Surrogate-model predictions

Q: What does estimated HSE06 give for a Cl_C substitution paired with chlorine on the carbon site in 4H-SiC?
A: The binding energy (Fermi level at the conduction band's bottom) is 0.63 eV.

Q: What does ML-estimated HSE06 give for a single O vacancy next to an extra K atom between lattice sites in hexagonal La2O3?
A: The binding energy (attraction positive) for v_O(-2) + K_i(-1) → v_O–K_i(-3) is 0.68 eV.

Q: What does estimated HSE06 give for C on O's site next to Re on Hf's site in m-HfO2?
A: The binding energy associated with C_O(+2) + Re_Hf(+1) → C_O–Re_Hf(+3) is 1.13 eV.

Task: estimate the ML-HSE06 result for Ga on In's site next to Sr on In's site in bixbyite In2O3 [Ia-3].
Answer: binding energy associated with Ga_In(0) + Sr_In(+1) → Ga_In–Sr_In(+1) 0.57 eV

Task: estimate the ML-predicted HSE06 result for a Cl atom at an interstitial site beside N at an O site in β-Ga2O3.
Answer: binding energy (positive if they attract) (N_O(0) + Cl_i(+1) → N_O–Cl_i(+1)) 0.53 eV

Q: What does ML-HSE06 give for Si at a site normally held by Zn adjacent to substitutional Ta on the Zn site in crystalline InGaZnO4, with Ga and Zn ordered in rows?
A: The pair binding energy for a Fermi level at the valence band's top is -1.42 eV.

Q: What does ML-estimated HSE06 give for O at an interstitial site immediately neighbouring Li substituting for Si in beta-Si3N4 [P63/m]?
A: The fixed-charge binding energy for Li_Si(+1) + O_i(0) → Li_Si–O_i(+1) is 2.06 eV.

Task: estimate the ML-predicted HSE06 result for the Lu_Si substitutional defect as a nearest neighbour of the C interstitial in silicon.
Answer: binding energy (positive if they attract) (Lu_Si(-1) + C_i(0) → Lu_Si–C_i(-1)) 0.98 eV

Task: estimate the ML-estimated HSE06 result for a Mn atom at an interstitial site beside a Se atom occupying an O site in cubic Y2O3 [Ia-3].
Answer: fixed-charge binding energy (q = +5) -0.99 eV

Q: What does ML-estimated HSE06 give for an O_i interstitial beside an Al_Zn substitution in wurtzite ZnO?
A: The binding energy (positive if they attract) (Fermi level at mid-gap) is 0.15 eV.

Task: estimate the ML-estimated HSE06 result for Cu at a Mo site paired with a Cr_i interstitial in 2H-MoS2 [P63/mmc].
Answer: equilibrium binding energy at the conduction band's bottom 2.31 eV

Task: estimate the estimated HSE06 result for B on Si's site next to C on Ge's site in zinc-blende SiGe [F-43m] (an ordered alloy).
Answer: binding energy of the complex formed via B_Si(-1) + C_Ge(0) → B_Si–C_Ge(-1) -0.48 eV

Task: estimate the estimated HSE06 result for the Ni interstitial and one Be atom in place of a host Ce atom on neighbouring sites in ceria (CeO2).
Answer: binding energy (positive if they attract) (Be_Ce(-2) + Ni_i(0) → Be_Ce–Ni_i(-2)) 1.6 eV

Q: What does surrogate HSE06 give for interstitial Fe next to interstitial Mn in diamond?
A: The neutral-state association energy is 2.57 eV.

Q: What does ML-HSE06 give for a nearest-neighbor pair of a missing Ti atom and a Na atom occupying a Ti site in anatase TiO2 [I41/amd]?
A: The complex binding energy for total charge -1 is 1.15 eV.

Q: What does ML-predicted HSE06 give for B on Al's site next to P on N's site in w-AlN?
A: The energy lowering upon pairing, B_Al(0) + P_N(+1) → B_Al–P_N(+1) is 1.32 eV.

Q: What does ML-HSE06 give for Br on S's site next to F on S's site in 2H-WS2?
A: The binding energy (positive if they attract) (Br_S(+1) + F_S(+1) → Br_S–F_S(+2)) is -0.28 eV.

Task: estimate the ML-HSE06 result for one K atom in an interstitial position in the first coordination shell of one C atom in an interstitial position in ZB GaAs.
Answer: binding energy evaluated at mid-gap 0.49 eV

Task: estimate the ML-HSE06 result for the Ti_Al-H_i pair in zinc-blende AlAs.
Answer: binding energy, neutral complex from neutral partners 1.49 eV

Q: What does estimated HSE06 give for a K_Ga substitution paired with S at a N site in wurtzite GaN?
A: The neutral binding energy is 2.95 eV.

Q: What does ML-estimated HSE06 give for a complex of S at a site normally held by O and one P atom in place of a host Zr atom at nearest-neighbour separation in monoclinic ZrO2?
A: The pair binding energy (P_Zr(-1) + S_O(0) → P_Zr–S_O(-1)) is 1.21 eV.

Q: What does estimated HSE06 give for a complex of Sr at a Sn site and a Be atom at an interstitial site in rutile SnO2?
A: The binding energy associated with Sr_Sn(0) + Be_i(+2) → Sr_Sn–Be_i(+2) is 0.8 eV.

Task: estimate the ML-HSE06 result for the Cu_Al substitutional defect adjacent to La occupying one Al site in rhombohedral LaAlO3.
Answer: neutral binding energy 0.42 eV

Task: estimate the estimated HSE06 result for the Hf_Si substitutional defect and Y substituting for Si on neighbouring sites in quartz (SiO2) [P3221].
Answer: energy released by the reaction Hf_Si(0) + Y_Si(+1) → Hf_Si–Y_Si(+1) 0.75 eV